ML estimates for possibly hypothetical materials (not calculations)

[ML-r²SCAN with HSE06 band edges] orthorhombic MoSn₂O₅ in Cmcm, Sb-on-Sn substitution (Sb_Sn) (remark: further charges may be stable): transition level below conduction band (+1/0) = 0.56 eV
[ML-DD-RSH-CAM] rhombohedral InGeSe in R3̄m, Br-on-Se substitution (Br_Se) (remark: further charges may be stable): transition level below conduction band (+1/0) = 0.00 eV
[ML-DD-RSH-CAM] Gd3ONSe2 in C2/m, F on Se's site (remark: further charges may be stable): transition level below conduction band (+1/0) = 0.23 eV
[ML-HSE06 hybrid DFT] orthorhombic GeSe₂ in Fdd2, F-on-Ge substitution (F_Ge) (remark: further charges may be stable): transition level below conduction band (+1/0) = 1.52 eV
[ML-HSE06 hybrid DFT] rhombohedral Y₂(CN₂)₃ in R3̄c, N-site vacancy (V_N) (remark: further charges may be stable): transition level below conduction band (+1/0) = 1.34 eV
[ML-HSE06 hybrid DFT] tetragonal Cd₄BeS₅ in I4̄, Ru-on-S substitution (Ru_S) (remark: further charges may be stable): transition level below conduction band (+1/0) = 1.43 eV
[ML-HSE06 hybrid DFT] orthorhombic Sr₂SiO₄ in Pnma, Si self-interstitial (Siᵢ) (remark: further charges may be stable): transition level below conduction band (+1/0) = 1.64 eV
[ML-HSE06 hybrid DFT] PtN2S2 in C2/m, interstitial Cu (remark: further charges may be stable): transition level below conduction band (+1/0) = 0.75 eV